Task: estimate the ML-r²SCAN result for the (4-1-32) NaScS2 surface (space group R-3, No. 148) (from the bulk band edges).
Answer: ionization potential 5.48 eV

Task: estimate the ML-HSE result for the (10-1) surface of Co2Al2O5 (space group P-1) (from the bulk band edges).
Answer: ionization potential 5.75 eV

Q: What does ML-r2SCAN+rVV10 give for the (001) Cs2Bi4Se7 surface (space group P2_1/m, No. 11) (from the bulk band edges)?
A: The ionization potential is 5.10 eV.

Q: What does ML-r²SCAN give for the (110) Mg2GaAsN4 surface (space group Pmn2_1, No. 31) (from the bulk band edges)?
A: The ionization potential is 4.86 eV.

Task: estimate the ML-HSE result for the (102) surface of AgCuIn2S4 (space group I-42m) (from the bulk band edges).
Answer: ionization potential 5.95 eV

Task: estimate the ML-r2SCAN+rVV10 result for the (130) HfZrGa2F14 surface (space group Pmna, No. 53) (from the bulk band edges).
Answer: ionization potential 11.29 eV

Q: What does ML-HSE give for the (100) PbPr2Si2Se8 surface (space group Cc, No. 9) (from the bulk band edges) (remark: 4f levels left out)?
A: The ionization potential is 6.00 eV.

Q: What does ML-r2SCAN+rVV10 give for the (11-1) Sc2S2Se surface (space group C2/c, No. 15) (from the bulk band edges)?
A: The ionization potential is 5.91 eV.

Task: estimate the ML-HSE result for the (110) ordered Hg0.5Zn0.5Te surface (space group Pna2_1, No. 33) (from the bulk band edges).
Answer: ionization potential 5.39 eV

Task: estimate the ML-HSE result for the (010) surface of BaCaFeF7 (space group P2/c) (from the bulk band edges).
Answer: ionization potential 9.49 eV

Q: What does ML-HSE give for the (112) Gd14PoTe21Se2 surface (space group P-4m2, No. 115) (from the bulk band edges)?
A: The ionization potential is 5.00 eV.

Task: estimate the ML-r2SCAN+rVV10 result for the (010) Ba2ScInTe5 surface (space group Cmc2_1, No. 36) (from the bulk band edges).
Answer: ionization potential 5.59 eV

Q: What does ML-r2SCAN+rVV10 give for the (10-12) FrYTe2 surface (space group P6_3/mmc, No. 194) (from the bulk band edges)?
A: The ionization potential is 4.27 eV.

Task: estimate the ML-HSE result for the (11-2) surface of Y2HoGa6SeBrO15 (space group P1) (from the bulk band edges) (remark: 4f levels left out).
Answer: ionization potential 7.20 eV

Task: estimate the ML-r2SCAN+rVV10 result for the (01-11) surface of Ba2InAg2SbTe5S (space group P-3m1) (from the bulk band edges).
Answer: ionization potential 4.57 eV

Q: What does ML-HSE give for the (02-21) YMnPO surface (space group R3, No. 146) (from the bulk band edges)?
A: The ionization potential is 4.56 eV.

Task: estimate the ML-HSE result for the (105) Ba2TcO4 surface (space group I4/mmm, No. 139) (from the bulk band edges).
Answer: ionization potential 4.07 eV

Q: What does ML-r2SCAN+rVV10 give for the (010) ordered Hg0.5Zn0.5Se surface (space group Cm, No. 8) (from the bulk band edges)?
A: The ionization potential is 5.62 eV.

Task: estimate the ML-HSE result for the (0001) surface of LiMn2VOF6 (space group R3) (from the bulk band edges).
Answer: ionization potential 6.15 eV

Q: What does ML-HSE give for the (001) surface of SrMoF7 (space group P21) (from the bulk band edges)?
A: The ionization potential is 8.77 eV.

Task: estimate the ML-HSE result for the (01-12) Ca3Mg2Cu2P4 surface (space group P-3m1, No. 164) (from the bulk band edges).
Answer: ionization potential 3.38 eV

Task: estimate the ML-HSE result for the (110) Sr3Al2O6 surface (space group C2/c, No. 15) (from the bulk band edges).
Answer: ionization potential 4.92 eV

Task: estimate the ML-r²SCAN result for the (001) SrZnHgF6 surface (space group P-1, No. 2) (from the bulk band edges).
Answer: ionization potential 7.46 eV

Task: estimate the ML-r2SCAN+U result for the (001) Ca2PtO4 surface (space group I4_1/acd, No. 142) (from the bulk band edges).
Answer: ionization potential 3.82 eV

Q: What does ML-HSE give for the (101) BaAl2Ge3O10 surface (space group P2_1, No. 4) (from the bulk band edges)?
A: The ionization potential is 8.48 eV.

Q: What does ML-HSE give for the (100) BMo4Se8 surface (space group F-43m, No. 216) (from the bulk band edges)?
A: The ionization potential is 5.40 eV.

Task: estimate the ML-r2SCAN+rVV10 result for the (010) surface of Sr6Po3SeS2 (space group C2/m) (from the bulk band edges).
Answer: ionization potential 4.25 eV

Q: What does ML-r²SCAN give for the (31-1) surface of Ba2TiSnN4 (space group P2/m) (from the bulk band edges)?
A: The ionization potential is 2.82 eV.

Q: What does ML-HSE give for the (10-10) La3GdP4O16 surface (space group P31m, No. 157) (from the bulk band edges)?
A: The ionization potential is 7.84 eV.

Task: estimate the ML-HSE result for the (101) SrZn2BeO4 surface (space group I-42m, No. 121) (from the bulk band edges).
Answer: ionization potential 5.14 eV

Task: estimate the ML-HSE result for the (010) BaMg2Si2O7 surface (space group C2/c, No. 15) (from the bulk band edges).
Answer: ionization potential 7.19 eV

Q: What does ML-HSE give for the (112) NiAs6O14F surface (space group P1, No. 1) (from the bulk band edges)?
A: The ionization potential is 7.72 eV.